Estimates, from a fitted model

Each compound, then its ML-estimated thermal conductivity λ [W/(m K)]
dysprosium silver telluride DyAgTe2: 0.89
CsPrSnS4: 0.81
Yb2Lu2In2Pb6O21: 1.64
potassium cadmium antimonide K2Cd5Sb4: 0.97
cesium potassium cobalt chloride Cs2K2CoCl6: 0.74
Tl3SbSe3: 0.318
gallium iridium sulfide GaIrS (space group P213, #198): 11.4
Ag3SbS4 (space group I-42m, #121): 0.54
Sb0.3As0.7: 6.6
cesium cerium rhodium chloride Cs6Ce2Rh3Cl21: 0.58
vanadium osmium oxide V2OsO7: 5.1
calcium holmium aluminum oxide Ca4HoAl3O10: 2.10
RbSm(WO4)2 (space group C2/c): 2.53
titanium potassium antimonide Ti2KSb3: 5.01
Ca2TiSi2O8: 2.42
CInTe2: 2.78
aluminum silver fluoride Al3AgF10: 2.84
Tb2Yb2Lu2Ge6O21: 3.53
Tb3B5O12: 6.9
samarium aluminum phosphide SmAl4P: 20.6
Li6Sn3Te4O20: 4.05
GePtS: 9.8
LaPdZn: 13.2
CoFSe2 (space group P21/c): 4.51